# Predictions of a model fitted to DFT for known or invented materials (not calculations)

Task: estimate the ML-r²SCAN+rVV10 result for Cs20Sb3AsSe16F8 [Amm2, #38].
Answer: CBM effective mass 2.33 mₑ

Q: What does ML-r2SCAN give for La3NdO6 [Ia-3, #206]?
A: The CBM effective mass is 0.65 mₑ.

Task: estimate the ML-r2SCAN result for Fr2Cs3Sb5Cl12F18 [C2/c].
Answer: CBM effective mass 1.22 mₑ

Task: estimate the ML-r²SCAN+U result for ZnCoAs2O7 [P21/c].
Answer: CBM effective mass 0.39 mₑ

Q: What does ML-r²SCAN+rVV10 give for P20H8Se2 [P21/c, #14]?
A: The CBM effective mass is 1.26 mₑ.

Task: estimate the ML-r2SCAN result for Dy3Al5O12 [Ia-3d, #230].
Answer: CBM effective mass 1.00 mₑ

Task: estimate the ML-r2SCAN result for Li4TiTcO6 [C2].
Answer: CBM effective mass 5.5 mₑ

Q: What does ML-r2SCAN give for CaSiN2 [Pna21]?
A: The CBM effective mass is 1.53 mₑ.

Q: What does ML-r²SCAN+rVV10 give for PbSn7S8 [R3]?
A: The CBM effective mass is 0.52 mₑ.

Task: estimate the ML-r2SCAN result for Na3SbS3 [R3c].
Answer: CBM effective mass 0.98 mₑ

Task: estimate the ML-r²SCAN+U result for Ca2W3O10 [C2/m, #12].
Answer: CBM effective mass 2.00 mₑ

Q: What does ML-r2SCAN give for MoS3O12 [P-1, #2]?
A: The CBM effective mass is 10.0 mₑ.

Q: What does ML-r²SCAN+rVV10 give for ordered AgI0.75Cl0.25 [I-42m, #121]?
A: The CBM effective mass is 0.236 mₑ.

Task: estimate the ML-r²SCAN+U+rVV10 result for cesium nickel tribromide [P63/mmc, #194].
Answer: CBM effective mass 8.7 mₑ

Task: estimate the ML-r²SCAN+rVV10 result for TlZnPtSeI3O15 [P-1, #2].
Answer: CBM effective mass 1.88 mₑ

Task: estimate the ML-r2SCAN result for Ba2Sr2V2Ga2Cu4S11 [P-421m, #113].
Answer: CBM effective mass 2.42 mₑ

Task: estimate the ML-r2SCAN result for NiSi3P4 [I-42m].
Answer: CBM effective mass 0.44 mₑ

Q: What does ML-r2SCAN give for Sr4Al6MoS16 [I-4m2, #119]?
A: The CBM effective mass is 9.7 mₑ.

Q: What does ML-r2SCAN give for Na3FeH6 [Fm-3m]?
A: The CBM effective mass is 3.7 mₑ.

Task: estimate the ML-r2SCAN result for C9H10ClNO3 [Cc, #9].
Answer: CBM effective mass 7.2 mₑ

Q: What does ML-r2SCAN give for AgMg2F5 [Cmcm, #63]?
A: The CBM effective mass is 0.62 mₑ.

Task: estimate the ML-r²SCAN+U result for Rb2TlBr5Cl [I4mm].
Answer: CBM effective mass 0.82 mₑ

Task: estimate the ML-r2SCAN result for SrMgP4 [Cc, #9].
Answer: CBM effective mass 0.55 mₑ

Task: estimate the ML-r²SCAN+rVV10 result for C11H21AlO6 [P-1, #2].
Answer: CBM effective mass 7.3 mₑ

Task: estimate the ML-r²SCAN+U+rVV10 result for NiGa2Cl8 [C2/c].
Answer: CBM effective mass 33 mₑ

Task: estimate the ML-r2SCAN result for HoScTeO6 [P-31c, #163].
Answer: CBM effective mass 0.83 mₑ

Q: What does ML-r²SCAN+rVV10 give for K2Hf2Se5S [Pbca, #61]?
A: The CBM effective mass is 0.87 mₑ.

Q: What does ML-r²SCAN+U give for LaCrS3 [R-3c]?
A: The CBM effective mass is 0.68 mₑ.

Q: What does ML-r²SCAN+rVV10 give for C14H12Cl2MnN6 [P21/c, #14]?
A: The CBM effective mass is 7.1 mₑ.

Task: estimate the ML-r2SCAN result for Li2MgSnS4 [Pmn21].
Answer: CBM effective mass 0.46 mₑ

Q: What does ML-r²SCAN+rVV10 give for C10H12AgF3Sb2O2 [P-1, #2]?
A: The CBM effective mass is 3.3 mₑ.

Q: What does ML-r2SCAN give for potassium barium phosphate [Pnma, #62]?
A: The CBM effective mass is 0.50 mₑ.